ML-r2SCAN meta-GGA gives the orthorhombic Mo3O14V2 (010) surface (Pmn21) an E_vac − E_VBM of 8.2 eV.
ML-r2SCAN meta-GGA predicts that the monoclinic HgLu2Na2Se7Zn2 (010) surface (Pc) has an E_vac − E_VBM of 5.5 eV.
ML-r2SCAN meta-GGA gives crystalline PtC on amorphous HfO2 with 4.5 O/nm² between them (remark: a learned potential made the glass; this method failed a lab check) an effective gate work function φ_m,eff of 5.0 eV.
ML-r2SCAN meta-GGA gives the monoclinic GeKO3Rb (010) surface (C2/m) a surface formation energy of 0.4 J/m2.
ML-r2SCAN meta-GGA gives H30C27BrN3O5 (P21) (at 300 K) a lattice contribution to thermal conductivity in the isotopically pure limit of 1.1 W/mK.
ML-r²SCAN+rVV10 gives amorphous ScHfOxNy (Sc:Hf = 59:41, O:N = 60:40) (remark: a learned potential made the glass) a mass density of 6.6 g/cm³.
ML-r2SCAN meta-GGA gives tetragonal CaSn9Y2 (P4/mmm) a predicted E_g of 0.0 eV.
ML-r2SCAN meta-GGA gives the tetragonal C2ScV (110) surface (P4/m) a surface formation energy of 1.8 J/m2.
ML-r²SCAN+rVV10 gives CoIn2Se4 (I-42m) a shear elastic modulus of 19 GPa.
ML-r2SCAN meta-GGA gives orthorhombic calcium metatantalate (Pbcn) (remark: without LO-TO splitting) a highest phonon wavenumber at q = 0 (without LO–TO splitting) of 887 cm^-1.
ML-r2SCAN meta-GGA gives rhombohedral HfO8Sn6 (R-3) an α_V/3 at 300 K of 11 10⁻⁶/K.
ML-r2SCAN meta-GGA predicts that Ru with Ga in solid solution (500 K) has a free energy of solute segregation to grain boundaries of -0.5 eV.
ML-r²SCAN+rVV10 gives amorphous Ga52In48 oxide (remark: a learned potential made the glass) an elastic modulus (E) of 113 GPa.
ML-r2SCAN meta-GGA gives triclinic C6H14N2O2Si (P-1) (at 300 K) a lattice contribution to thermal conductivity in the isotopically pure limit of 1.6 W/mK.
ML-r2SCAN meta-GGA predicts that rhombohedral Cu4O4Zr (R-3m) has a predicted E_g of 1.0 eV.
ML-r2SCAN meta-GGA predicts that a neutral N vacancy in LuCN2 (Fd-3m) (N-rich) has an E_form of 2.5 eV.